Machine-learning estimates, not calculations

ML-predicted HSE06 run on alpha-quartz SiO2 (P3221), S on the O sublattice in the first coordination shell of one Lu atom in place of a host Si atom finished: charge-conserving binding energy for Lu_Si(+1) + S_O(+1) → Lu_Si–S_O(+2) = 3.52 eV
ML-estimated HSE06 run on monoclinic HfO2, Sc-on-Hf substitution immediately neighbouring the N_i defect finished: stabilization energy of the pair in Sc_Hf(-1) + N_i(-3) → Sc_Hf–N_i(-4) = -0.44 eV
estimated HSE06 run on α-Al2O3, P atom occupying an Al site paired with Ta at an Al site (remark: shallow levels aren't counted) finished: -1/-2 ionization level above the VBM = 6.31 eV
ML-estimated HSE06 run on 4H-SiC, substitutional Ga on the Si sublattice paired with substitutional Sb on the C sublattice finished: energy gain upon Ga_Si(-1) + Sb_C(+1) → Ga_Si–Sb_C(0) = 0.56 eV
estimated HSE06 run on wurtzite AlN, Fe at an interstitial site adjacent to Ti occupying one Al site finished: complex binding energy, Ti_Al(0) + Fe_i(0) → Ti_Al–Fe_i(0) = 0.67 eV